Surrogate-model predictions

Dy(101̄0) on a LiGa(110) substrate / estimated r2SCAN+rVV10 / ideal work of separation (W_sep): 1.76 J m⁻²
MgI₂(0001) on a NdAlO₃(101̄1) substrate / estimated r2SCAN+rVV10 / ideal work of separation (W_sep): 0.31 J m⁻²
LaMg₂(111) on a Co₂MnSn(110) substrate / estimated r2SCAN+rVV10 / ideal work of separation (W_sep): 2.49 J m⁻²
CuPd(110) on Mo-ended Mo2B(001) (CuAl2 structure) / estimated r2SCAN+rVV10 (remark: this method has passed no lab check, and failed one on pairs that react) / separation work: 4.42 J m⁻²
CaCN₂(112̄0) on a RbSmO₂(0001) substrate / estimated r2SCAN+rVV10 / ideal work of separation (W_sep): 0.2 J m⁻²
FeNi(001) on an IrGe(101) substrate / estimated r2SCAN+rVV10 / ideal work of separation (W_sep): 3.79 J m⁻²
P63/mmc Cd(10-11) on P-3m1 Ta2C(10-10) / estimated r2SCAN+rVV10 / ideal work of separation (W_sep): 3.1 J m⁻²
Ni₃Sn₄(100) on an AlF₃(101̄1) substrate / estimated r2SCAN+rVV10 (remark: this method failed a lab check: work of separation) / ideal work of separation (W_sep): 0.62 J m⁻²
Re(0001) on a Lu₂Ti₂O₇(100) substrate / estimated r2SCAN+rVV10 (remark: this method failed a lab check: work of separation) / ideal work of separation (W_sep): 1.27 J m⁻²
PdAs₂(100) on a Sr₃As₄(110) substrate / estimated r2SCAN+rVV10 (remark: this method failed a lab check: work of separation) / ideal work of separation (W_sep): 1.17 J m⁻²
ZrTe(101̄0) on a Ti₅Te₄(100) substrate / estimated r2SCAN+rVV10 / ideal work of separation (W_sep): 0.38 J m⁻²
Fd-3m Si(110) on P21/c Ca3WO6(010) / estimated r2SCAN+rVV10 / ideal work of separation (W_sep): 2.01 J m⁻²
Bi₂Ir₂O₇(110) on a LiAlSi(110) substrate / estimated r2SCAN+rVV10 (remark: this method failed a lab check: work of separation) / ideal work of separation (W_sep): 2.51 J m⁻²
Rh₂P(111) on a CaZn₂P₂(0001) substrate / estimated r2SCAN+rVV10 (remark: this method failed a lab check: work of separation) / ideal work of separation (W_sep): 2.28 J m⁻²
TbHg(110) on a Cu₃TaS₄(110) substrate / estimated r2SCAN+rVV10 (remark: this method failed a lab check: work of separation) / ideal work of separation (W_sep): 1.9 J m⁻²
BaAg₅(101̄0) on a NbSe₂(0001) substrate / estimated r2SCAN+rVV10 / ideal work of separation (W_sep): 1.6 J m⁻²
TaSi₂(112̄1) (C40 type) with a Ni(001) overlayer / estimated r2SCAN+rVV10 (remark: this method has passed no lab check, and failed one on pairs that react) / separation work: 4.77 J m⁻²
Fe(100) on a Co₂MnSi(110) substrate / estimated r2SCAN+rVV10 / ideal work of separation (W_sep): 4.38 J m⁻²
N-terminated Ta₂N(1̄21̄1) (ε-Fe2N type) with a Fe(110) overlayer / estimated r2SCAN+rVV10 (remark: this method has passed no lab check, and failed one on pairs that react) / separation work: 3.81 J m⁻²
MnIr(101) on a Ta₃AlC₂(0001) substrate / estimated r2SCAN+rVV10 / ideal work of separation (W_sep): 5.01 J m⁻²
CrO₂(100) on a MnPt(101) substrate / estimated r2SCAN+rVV10 / ideal work of separation (W_sep): 2.32 J m⁻²
Pd₄S(001) on a GeSb₂Te₄(0001) substrate / estimated r2SCAN+rVV10 (remark: this method failed a lab check: work of separation) / ideal work of separation (W_sep): 1.81 J m⁻²
TiSi₂(010) (C49 structure) with a Pd(001) overlayer / estimated r2SCAN+rVV10 (remark: this method has passed no lab check, and failed one on pairs that react) / separation work: 4.52 J m⁻²
P213 PdGa(100) on R-3m NaInS2(10-14) / estimated r2SCAN+rVV10 (remark: this method failed a lab check: work of separation) / ideal work of separation (W_sep): 0.72 J m⁻²